Surrogate-model predictions for possibly hypothetical materials (not first-principles results)

amorphous Sb29Ge31S40 was studied in ML-r2SCAN with HSE06's shift (remark: a learned potential made the glass; this method failed a lab check), where its estimated Tauc band gap equals 0.63 eV. Within ML-r2SCAN+rVV10, amorphous 69.5Al2O3–22TiO2–8.5HfO2 (mol%) (remark: a learned potential made the glass) is found to have a density (d) of 3.73 g/cm³. Ir4NaRh4Ta2 (space group F-43m) was studied in ML-r2SCAN, where its bulk resistivity at room temperature equals 25.7 μΩ·cm. Within ML-r2SCAN, the cadmium selenide (0001)/NiGa interface is found to have an areal energy density of the interface of 0.84 J/m^2. Within ML-r2SCAN, a neutral Ti vacancy (VTi) in CoTi4Zn3 (space group P4/mmm) (Ti-rich limit) is found to have a formation enthalpy of 1.70 eV. C2INOS (space group Pca21) was studied in ML-r2SCAN+rVV10, where its estimated energy gap equals 2.50 eV. the junction between In0.125Al0.6875Ga0.1875As and GaAs1−xPx (x = 0.625) on a (001) GaAs substrate was studied in ML-HSE06 with spin–orbit coupling (remark: this method failed a lab check), where its electron barrier from In0.125Al0.6875Ga0.1875As into GaAs0.375P0.625 equals -0.01 eV. Within ML-r2SCAN+rVV10, Ba2CoMgO2Te2 (space group P3m1) is found to have an average electron effective mass of 6.6 mₑ. Within an ML model of a learned potential, amorphous Mg0.51Si0.39Sr0.1O1.011N0.253 is found to have a mass per unit volume of 3.04 g/cm³. Within ML-r2SCAN, crystalline Mo3Mg on amorphous Al2O3 with 2 O/nm² between them (remark: a learned potential made the glass) is found to have an unrelaxed work of adhesion of 2.29 J/m^2. A Si dopant on a vanadium site (Si_{V}) in InO4V (space group P2/c) was studied in ML-HSE06 (remark: further charges may be stable), where its (−1/0) charge transition level above the VBM equals 0.88 eV. Within ML-r2SCAN with HSE06's shift, amorphous Ta51Ge49 oxide (remark: a learned potential made the glass; this method failed a lab check) is found to have an estimated Tauc band gap of 4.98 eV. Within ML-r2SCAN, KLa2RbS2Se2 (space group Pbca) (remark: without LO-TO splitting) is found to have a highest Γ-point phonon frequency of 255 cm-1. amorphous Sb25Se57S18 was studied in ML-r2SCAN with HSE06's shift (remark: a learned potential made the glass; this method failed a lab check), where its estimated Tauc band gap equals 1.28 eV. Within ML-r2SCAN+rVV10 with HSE06 band edges, Ta(110) on CuAlO2(01−12) (delafossite structure) is found to have an electron injection barrier of 1.77 eV. The (0001) surface of InMnO7Pb (space group P-3) was studied in ML-r2SCAN+U+rVV10, where its ionization potential equals 8.65 eV. The (11-20) surface of Ga3MgTa2 (space group R32) was studied in ML-RPBE, where its OOH adsorption energy (RPBE) equals 2.33 eV. The (1 0 0) surface of O5Pa2 (space group Fm-3m) was studied in ML-r2SCAN, where its surface energy γ equals 0.99 J/m^2. Within ML-r2SCAN+rVV10, C4H16Cl2N8NiS4 (space group I4) (remark: without LO-TO splitting) is found to have a highest Γ-point phonon frequency of 3756 cm-1. Within ML-r2SCAN+rVV10, osmium (0001) on top of 4H-type silicon carbide (11−20) (remark: this method failed a lab check) is found to have an ideal work of separation of 3.54 J/m^2. amorphous 59HfO2–41BaO (mol%) was studied in ML-r2SCAN+rVV10 (remark: a learned potential made the glass), where its formation energy E_f equals -3.55 eV atom⁻¹. Within ML-r2SCAN+U, Ba2CaCr2O6 (space group I4/mmm) is found to have an average electron effective mass of 0.88 mₑ. Within ML-r2SCAN+rVV10, the (120) surface of Sm2O(GeO3)2 (space group P42/m) is found to have a surface energy γ of 1.34 J/m^2. Within ML-r2SCAN+rVV10, Fm-3m rhodium (111)/R-3 calcium stannate (0001) (remark: this method failed a lab check) is found to have an ideal work of separation of 0.74 J/m^2. Within ML-r2SCAN+rVV10 with HSE06 band edges, a Fm-3m titanium nitride (100)/Ia-3 lanthanum oxide (110) stack (remark: this method failed a lab check) is found to have an electron injection barrier of 1.07 eV. Te6Ti2V (space group C2/m) was studied in ML-r2SCAN+rVV10, where its plasma frequency equals 2.13 eV. Within ML-r2SCAN+rVV10, the (0 0 1) surface of InZr (space group P4/mmm) is found to have a surface energy γ of 1.93 J/m^2. Within ML-r2SCAN, GaNi4P (space group Pmc21) is found to have a plasma frequency of 2.86 eV. amorphous Si61Ni39 at 2.372 g/cm³ was studied in ML-r2SCAN+rVV10 (remark: a learned potential made the glass), where its modulus of elasticity in tension equals 139 GPa. amorphous Si53Sr47 oxynitride with 40% N was studied in ML-r2SCAN (remark: a learned potential made the glass), where its energy of formation equals -2.35 eV atom⁻¹. amorphous Ge0.48Sr0.44Y0.08O1.105N0.276 was studied in ML-r2SCAN (remark: a learned potential made the glass), where its estimated E_g including tail states equals 2.92 eV. AlCl4Rb (space group P2/c) was studied in ML-HSE06, where its high-frequency dielectric constant equals 2.39.